# Output of a DFT surrogate for real and hypothetical materials (not calculations)

[ML-r2SCAN+rVV10 and r2SCAN] AgIn5S4Se4 (P-42m): largest effective transverse piezoelectric coefficient of a clamped film = 0.302 C/m²
[ML-r2SCAN+rVV10] Rb4P2Se9 (C2/c): effective mass of electrons along the crystallographic c axis = 1.42 m_0
[ML-r2SCAN+rVV10] WC-type ZrTe(10-10) covered by hexagonal BeO(11-20), coincidence cell 2: shortest interfacial contact distance = 3.14 Å
[ML-r2SCAN] Sc2PtNi6 (C2/m): minimum Drude plasma frequency over polarization directions = 3.09 eV
[ML-r2SCAN+rVV10] Mn3SiSe5 (C222), (031) surface: predicted E_g,surf = 0.99 eV
[ML-r2SCAN+rVV10] trigonal Ag2F(01-11) covered by hexagonal Tc(0001): work function difference (film minus the substrate) = 0.17 eV
[ML-r2SCAN] Mg2Nb12Ni3B4 (P4/mcc): lowest volume plasmon energy E_p = 19.4 eV
[ML-r2SCAN] RhPt12Ni3 (R3): smallest principal plasma frequency = 4.44 eV
[ML-r2SCAN] AgNb3S6 (P63/mcm): average sound velocity = 2.72 km/s
[ML-r2SCAN+rVV10 shifted to the HSE06 gap] C8H17NO2 (P21): birefringence Δn at 589 nm = 0.033
[ML-r2SCAN+rVV10 and r2SCAN] digallium tritelluride (I41md): largest shear piezoelectric modulus d = 4.4 pC/N
[ML-r2SCAN] Ba2Al24Ga4SnAu6 (P-4m2): bulk/shear modulus ratio = 1.86
[ML-r2SCAN] NbCoCu4 (F-43m): transverse elastic wave velocity v_t = 2.98 km/s
[ML-r2SCAN+rVV10] HoMnPSe (P21/m) (remark: 4f moments left out): maximum local magnetic moment = 3.9 μ_B
[ML-r2SCAN] Rh3Cu2 (R-3m): electronic DOS g(E_F) = 1.03 per eV per atom
[ML-r2SCAN+rVV10 with HSE06 band edges] CdZnTe2 (P-4m2), Mg substituting for Zn (MgZn) (remark: further charges may be stable): transition level ε(-/0) measured down from the CBM = 0.01 eV